Rough figures, taken from calculations and perturbed at random

Q: What does approximate HSE06 give for C on O's site next to Y on Hf's site in monoclinic HfO2?
A: The +2/0 charge-state transition energy above the VBM is 2.97 eV.

Task: estimate the approximate HSE06 result for Zr substituting for Al paired with the Ti-on-Al substitution at nearest-neighbour distance in α-Al2O3.
Answer: E(-1/-2) − E_VBM 7.55 eV